AlSb(110) [F-43m] on top of Sb₂Te₃(0001) [R-3m] | ML-r2SCAN+rVV10 (remark: this method failed a lab check) | ideal work of separation (W_sep): 0.27 J/m^2